Rough figures, taken from calculations and perturbed at random.

For C on N's site next to Li on Al's site in wurtzite AlN (P63mc) (remark: C_N–Li_Al can rearrange into a lower defect), the transition level below conduction band (-1/-2) at the approximate hybrid DFT (HSE06) level of theory is 3.1 eV.
For the electron barrier of orthorhombic MoP2(111)/orthorhombic ScAlN2(010) [wurtzite (10-10)] (remark: this method failed a lab check: a barrier's change between two metals on one substrate), approximate r²SCAN+rVV10 with HSE06 band edges yields 1.7 eV.
With the approximate DFT (r2SCAN) functional, the shift of the band offsets (GaP less Si) for Ge in place of Si at the interface of GaP on Si(001) (1.69×10¹⁴ per cm²) works out to 0.01 eV.
Approximate hybrid DFT (HSE06) puts the binding energy (positive if they attract) (B_Si(+1) + Si_Hf(+1) → B_Si–Si_Hf(+2)) for a nearest-neighbor Si(Hf)–B(Si) pair in hafnon (HfSiO4) (remark: the host may rearrange around B_Si–Si_Hf(+2)) at 1.0 eV.
The approximate r²SCAN+rVV10 with HSE06 band edges number for the valence offset (film less substrate) of cubic SnTe(110) with a cubic Bi2Sn2O7(110) overlayer is about -3.97 eV.
When the AlSb0.375As0.625/Al0.75In0.25As heterojunction on a (001) In0.25Al0.75As substrate is treated with approximate HSE06 + spin-orbit coupling, the electron barrier from the first layer into the second is about -0.07 eV.
If approximate DFT (r2SCAN) is used for vacancy-mediated rhenium diffusion on the tantalum sublattice in bcc Ta (Im-3m), the resulting solute-vacancy binding energy (positive if they attract) is 0.19 eV.
Approximate hybrid DFT (HSE06) puts the binding energy (positive if they attract) (Fermi level at the conduction band's bottom) for a nearest-neighbor Si(C)–Si(C) pair in cubic diamond (C) at -2.51 eV.
We report the approximate hybrid DFT (HSE06) segregation energy (from the interior of Al0.5Ga0.5As) for Sb in place of As at the interface of Al0.5Ga0.5As on GaAs(001) (1.56×10¹⁴ per cm²) as about -0.12 eV.
Approximate hybrid DFT (HSE06) puts the migration barrier (within the (0 0 1) plane) for palladium diffusing interstitially in ZnO (+1 charge state, unpaired electrons: 1) at about 0.25 eV.
Within the approximate r²SCAN+rVV10 with HSE06 band edges approximation, the electron barrier for cubic Yb(100)/monoclinic HfS3(001) (remark: this method failed a lab check: a barrier's change between two metals on one substrate) takes the value 0.0 eV.
Method: approximate r²SCAN+rVV10; property: unrelaxed work of separation; structure: the Sn(101)–MoS2 monolayer interface; value: 0.2 J/m².
The work of separation that approximate r²SCAN+rVV10 assigns to cubic ZrN(100) grown on hexagonal CdSe(11-20) (remark: this method failed a lab check: work of separation) is about 0.9 J/m².
For the migration barrier (along [0 0 1]) of platinum diffusing interstitially in α-quartz SiO2 (P3_221, +2 charge state), approximate DFT (r2SCAN) yields about 0.6 eV.
In approximate hybrid DFT (HSE06), the binding energy (positive if they attract) (C_O(+4) + Mg_Hf(-2) → C_O–Mg_Hf(+2)) associated with a nearest-neighbor Mg(Hf)–C(O) pair in HfO2 (Pca2_1) (remark: the host may rearrange around C_O(+4)) is about 2.91 eV.
The binding energy (positive if they attract) (between neutral defects) for Mg on Zn's site next to a vacancy of Ga in InGaZnO4 (P2/m, an ordered alloy) (remark: the host may rearrange around Mg_Zn–v_Ga(0); the host may rearrange around v_Ga(0); v_Ga can rearrange into a lower defect), according to approximate hybrid DFT (HSE06), is 0.6 eV.
The transition level below conduction band (+5/+4) for N on O's site next to a vacancy of O in monoclinic HfO2 (P21/c) (remark: the host may rearrange around N_O–v_O(+5)), according to approximate hybrid DFT (HSE06), is about 4.8 eV.
The entry for W on Hf's site next to a vacancy of Zr in HfZrO4 (Pc, an ordered alloy) (remark: a level of W_Hf–v_Zr may be missing) records the approximate hybrid DFT (HSE06) metastable transition level below conduction band (-5/-6) as 0.1 eV.
